Machine-learning estimates for known or invented materials

Task: estimate the ML-PBEsol result for In₂Sc₃Cu₅O₁₀ (201) (space group No. 12).
Answer: ionization energy 4.89 eV

Task: estimate the ML-r²SCAN+U+rVV10 result for GaCu₂O₄ (010) (space group No. 15).
Answer: ionization energy 6.55 eV

Q: What does ML-r²SCAN+U give for TaFeSe₄ (101) (space group No. 18)?
A: The ionization energy is 5.46 eV.

Task: estimate the ML-r²SCAN+rVV10 result for Sr₃Li₄Si₂N₆ (001) (space group No. 12).
Answer: ionization energy 2.19 eV

Task: estimate the ML-r2SCAN result for MnY₂BaHAsO₂F₂ (112̄0) (space group No. 160).
Answer: ionization energy 3.30 eV

Q: What does ML-r2SCAN give for Mo₂SrNa₂O₈ (201̄) (space group No. 15)?
A: The ionization energy is 6.71 eV.

Task: estimate the ML-r2SCAN result for AgCsSe (100) (space group No. 37).
Answer: ionization energy 3.86 eV

Q: What does ML-r²SCAN+rVV10 give for VBeCsS₃ (101̄) (space group No. 12)?
A: The ionization energy is 3.79 eV.

Q: What does ML-r²SCAN+rVV10 give for ZnLi₂Se₂ (102) (space group No. 137)?
A: The ionization energy is 5.25 eV.

Task: estimate the ML-PBEsol result for AlTi₂HfSbO₁₀ (112̄0) (space group No. 143).
Answer: ionization energy 7.40 eV

Task: estimate the ML-r2SCAN result for LaYBaSe₄ (100) (space group No. 62).
Answer: ionization energy 4.67 eV

Q: What does ML-r2SCAN give for the (101) surface of Ba2Ca4Sc3Ga2BO15 (space group P2)?
A: The ionization energy is 4.96 eV.

Q: What does ML-r2SCAN give for AgBaF₄ (101) (space group No. 140)?
A: The ionization energy is 6.36 eV.

Task: estimate the ML-r2SCAN result for W₂BiS₄Cl₃ (112̄2) (space group No. 149).
Answer: ionization energy 5.49 eV

Task: estimate the ML-r2SCAN result for Rb₃BO₃ (101̄1) (space group No. 176).
Answer: ionization energy 2.49 eV

Q: What does ML-r²SCAN+U+rVV10 give for the (0001) surface of NiZr2Cl6 (space group P-3m1)?
A: The ionization energy is 4.79 eV.

Task: estimate the ML-r²SCAN+U result for MoTeO₆ (102) (space group No. 4).
Answer: ionization energy 8.26 eV

Q: What does ML-r2SCAN give for the (0001) surface of Gd4Bi2Se9 (space group P-3m1)?
A: The ionization energy is 6.48 eV.

Task: estimate the ML-r²SCAN+rVV10 result for TaRbO₃ (110) (space group No. 99).
Answer: ionization energy 6.25 eV

Task: estimate the ML-r²SCAN+rVV10 result for SrPbTe₂O₆ (001) (space group No. 14).
Answer: ionization energy 5.53 eV

Task: estimate the ML-r2SCAN result for La₄InN₅ (001) (space group No. 4).
Answer: ionization energy 3.02 eV

Q: What does ML-r²SCAN+rVV10 give for the (110) surface of Na3NbSe4 (space group I-43m)?
A: The ionization energy is 4.50 eV.

Task: estimate the ML-optB86b-vdW result for ZnBa₂SbAs (001) (space group No. 11).
Answer: ionization energy 2.64 eV

Q: What does ML-r²SCAN+rVV10 give for ZnHgTe₂ (210) (space group No. 33)?
A: The ionization energy is 5.28 eV.